Approximate values from a learned model for materials that may not exist (not simulated directly)

Task: estimate the ML-r2SCAN+rVV10 result for the (101) orthorhombic Rb2AgVTe4 surface in Fddd, #70.
Answer: surface energy 0.23 J/m²

Task: estimate the ML-HSE06 result for orthorhombic SrMg15O16 in Pmma, #51.
Answer: formation energy -2.73 eV per atom

Q: What does ML-r²SCAN give for PtGe on 6H-SiC(0001)?
A: The interface energy is 1.16 J/m².

Q: What does ML-r²SCAN give for a crystalline Os3Mg/amorphous HfO2 stack, with 2 O/nm² at the interface (remark: a learned potential made the glass)?
A: The unrelaxed work of separation is 2.81 J/m².

Task: estimate the ML-r²SCAN result for Ba4Nb2TeO12 in R3m (at 300 K).
Answer: isotopically pure lattice thermal conductivity 2.55 W/(m K)

Task: estimate the ML-r²SCAN result for tetragonal Mg2GeTe4 in I-4, #82.
Answer: electronic permittivity 7.40

Task: estimate the ML-r2SCAN+rVV10 result for an In(110)/NdCd(100) junction (remark: this method failed a lab check).
Answer: work of separation 2.19 J/m²

Task: estimate the ML-r²SCAN result for amorphous Fe0.7Zr0.13B0.12Nb0.05 (remark: a learned potential made the glass).
Answer: formation energy 0.03 eV/atom

Task: estimate the ML-r²SCAN result for the (110) tetragonal AgScHfTe2S2 surface in P4122, #91.
Answer: surface energy 0.42 J/m²

Task: estimate the ML-r2SCAN+rVV10 result for amorphous La0.69Zr0.13Si0.11Hf0.07O1.66 (remark: a learned potential made the glass).
Answer: Young's modulus 88 GPa

Task: estimate the ML-r2SCAN+rVV10 result for Fm-3m TaC(100) on Fm-3m PrH2(111) (remark: this method failed a lab check).
Answer: work of separation 1.87 J/m²

Q: What does ML-HSE06 give for orthorhombic PMg(MgH) in Pmn21, #31?
A: The estimated band gap is 2.50 eV.

Q: What does ML-r²SCAN give for trigonal Ca6Mg4Sn8Ge9Pt3 in P3m1, #156?
A: The plasma frequency is 2.58 eV.

Task: estimate the ML-r²SCAN result for the (010) orthorhombic Al9Au2C2InSb2 surface in Cmmm, #65.
Answer: work function 4.46 eV

Q: What does ML-HSE06 give for triclinic Ce3MnAl3GeSe8 in P1, #1?
A: The estimated band gap is 1.91 eV.

Task: estimate the ML-PBEsol result for orthorhombic Na5TlSn3 in Aea2, #41.
Answer: bulk modulus 20.8 GPa

Q: What does ML-r2SCAN+U+rVV10 give for triclinic VFe5Cl2O7 in P1, #1?
A: The electron effective mass is 13.5 electron masses.

Q: What does ML-r²SCAN give for an Au3Ba/amorphous HfSiO4 stack (remark: a learned potential made the glass)?
A: The unrelaxed work of separation is 1.28 J/m².

Task: estimate the ML model of the study of adsorption in HSE06 (starting from r2SCAN's structures) result for the (100) monoclinic Mg2Si3O8 surface in P21, #4.
Answer: adsorption energy of CO by HSE06 -0.28 eV

Task: estimate the ML-r²SCAN result for CsKUO4 in I4mm.
Answer: estimated band gap 2.16 eV

Q: What does ML-r2SCAN+U give for cubic CaMoO4 in Ia-3d, #230?
A: The shear modulus is 25.8 GPa.

Q: What does ML-r2SCAN+rVV10 with HSE06 band edges give for an Ag(111) contact to HfS2 monolayer (remark: this method failed a lab check)?
A: The electron barrier is 0.24 eV.

Task: estimate the ML-r2SCAN+rVV10 result for amorphous Te0.56Ta0.44O2.22 (remark: a learned potential made the glass).
Answer: density 6.39 g/cm³

Task: estimate the ML-r²SCAN result for a largely disordered PtY/amorphous ZrO2 stack, with 2 O/nm² at the interface (remark: a learned potential made the glass).
Answer: unrelaxed work of separation 4.24 J/m²

Q: What does ML-HSE06 give for monoclinic PtTeS in P21/m, #11?
A: The estimated band gap is 0.00 eV.

Q: What does ML-r2SCAN+rVV10 give for amorphous Al0.4Hf0.31Ta0.29O1.94 (remark: a learned potential made the glass)?
A: The formation energy is -3.31 eV/atom.

Task: estimate the ML-r2SCAN+rVV10 result for the (010) monoclinic Na3ThF7 surface in Cm, #8.
Answer: ionization energy 7.96 eV

Q: What does ML-r2SCAN+rVV10 give for trigonal Sr8Sc8Te15S5 in P-3m1, #164?
A: The electron effective mass is 0.69 electron masses.

Q: What does ML-r2SCAN with HSE06 band edges give for a carbon dopant on a nitrogen site (C_N) in orthorhombic Mg2PN3 in Cmc21, #36 (in the growth limit that most favours this defect) (remark: further charges may be stable)?
A: The formation energy with Fermi level in mid gap is 1.23 eV.

Q: What does ML-HSE06 give for monoclinic Ra3Gd2Mo3SeN6O8 in P21, #4?
A: The estimated band gap is 3.17 eV.

Task: estimate the ML-HSE06 result for Ba2Eu3HSF9 in Aea2.
Answer: estimated band gap 1.87 eV

Q: What does ML-r²SCAN give for tetragonal Pd4AgAl in P4/mmm, #123?
A: The phonon-limited resistivity at 300 K is 4.21 μΩ cm.